| Formula | Symmetry | System | Method | Remark | Result |
|---|---|---|---|---|---|
| Rb$_{2}$ZrAs$_{2}$ | Ibam | - | ML-r2SCAN+rVV10 | - | estimated bandgap energy 0.87 eV |
| NiAl$_{4}$GeO$_{9}$ | Cc | - | ML-r2SCAN+U | - | bulk modulus B$_{0}$ 229 GPa |
| Bi$_{0.5}$Y$_{0.5}$GaO$_{3}$/Y$_{0.5}$Bi$_{0.5}$Al$_{0.25}$Lu$_{0.75}$O$_{3}$ heterostructure grown on SrTiO$_{3}$(001) | - | - | an ML model of a dielectric-dependent hybrid+SOC | this method failed a lab check | valence band step from Y$_{0.5}$Bi$_{0.5}$Al$_{0.25}$Lu$_{0.75}$O$_{3}$ to Y$_{0.5}$Bi$_{0.5}$GaO$_{3}$ -0.26 eV |
| InSi$_{4}$Te$_{3}$ | Pmmn | - | ML-r2SCAN+rVV10 | - | free-carrier plasma frequency 2.81 eV |
| amorphous silicon strontium oxide (Si$_{0.83}$Sr$_{0.17}$O$_{1.83}$) | - | - | ML-r2SCAN+rVV10 | a learned potential made the glass | energy of formation ΔE$_{f}$ -3.05 eV atom⁻¹ |
| Sc$_{6}$Ti$_{2}$SnO$_{15}$ | Pm | - | ML-DFT-r2SCAN | - | estimated bandgap energy 3.31 eV |
| Ca2S3 | P-3m1 | - | ML-rev-vdW-DF2 | - | E$_{form}$ -1.75 eV atom⁻¹ |
| NbWPd$_{6}$ | Pmm2 | - | ML-DFT-r2SCAN | - | modulus of rigidity 86 GPa |
| lanthanum gadolinium oxide | Pnma | - | ML-r2SCAN+rVV10, without spin-orbit coupling, over all directions | - | electron band mass 6.1 m_0 |
| PbSiTe2 | R-3m | (01-18) surface | ML-r2SCAN+rVV10 | - | surface energy σ 0.33 J m-2 |
| Cu3W on amorphous HfO2 with 4.5 O/nm² between them | - | - | ML-DFT-r2SCAN | a learned potential made the glass | W$_{sep}$ (unrelaxed) 2.78 J m-2 |
| SrMo$_{4}$Sb$_{12}$ | Im$\bar{3}$ | - | ML-DFT-r2SCAN | - | E$_{form}$ -0.13 eV atom⁻¹ |
| Ca$_{3}$Al$_{2}$F$_{12}$ | Pnnm | F self-interstitial ($\mathrm{F_{i}}$) | ML-DFT-HSE06 | further charges may be stable | ε(-1/0) − E$_{v}$ 2.36 eV |
| Cs$_{2}$KCd$_{2}$Cl$_{7}$ | I4/mmm | - | ML-HSEsol | without LO-TO splitting | maximum zone-center phonon frequency (no LO-TO splitting) 278 1/cm |
| BaBe$_{7}$TeS$_{7}$ | P6$_{3}$mc | - | ML-HSEsol | - | E$_{form}$ -1.19 eV atom⁻¹ |
| CaCuScTe$_{3}$ | Cmcm | - | ML-r2SCAN and r2SCAN+rVV10 | - | static dielectric constant 22.5 |